Rough figures, taken from calculations and perturbed at random.

Based on approximate DFT (r2SCAN), the binding energy of the complex (B_Si (q = -1) + P_Si (q = -1) -> (B_Si-P_Si) (q = -2), positive if bound) for the B-P pair (B_Si–P_Si) in HfSiO4 (I4_1/amd) is estimated at about 0.03 eV.
Q: What is the approximate hybrid DFT (HSE06) 3D migration barrier for diffusion of the Cd_Zn-v_Zn complex in zincblende ZnSe (doubly negative)? A: 1.6 eV.
The approximate DFT (r2SCAN) result for the metastable (+4/+5) CTL above the VBM of the C-In pair (C_O–In_Hf) in monoclinic HfO2 (remark: the host may rearrange around C_O–In_Hf(+5)) is about 2.10 eV.
The approximate hybrid DFT (HSE06) functional places the E(solute at interface) − E(solute in bulk GaN) for Be in place of Ga or In at the interface of In0.25Ga0.75N on GaN(0001) (2.85×10¹⁴ per cm²) at -0.2 eV.
Turning to MoS2 on MgAl2S4 (remark: this method failed a lab check: barrier for holes), the approximate r²SCAN+rVV10 with HSE06 band edges valence band offset of the bottom layer with respect to the top layer amounts to about 0.2 eV.
Property: (−1/0) CTL above the VBM; system: La on Zr's site next to Nb on Zr's site in monoclinic ZrO2 (P21/c); approximate hybrid DFT (HSE06) value: 4.21 eV.
Turning to the Si1−xSnx (x = 0.09375)/Si1−xGex (x = 0.15625) heterojunction on a (001) Si0.84375Ge0.15625 substrate, the approximate HSE06+SOC conduction band offset of the second layer with respect to the first layer amounts to -0.1 eV.
This section concerns Fe in place of Ga or In at the interface of In0.5Ga0.5As on InP(001) (1.43×10¹⁴ per cm²), whose change in band lineup (In0.5Ga0.5As minus InP) in approximate hybrid DFT (HSE06) is about -0.01 eV.
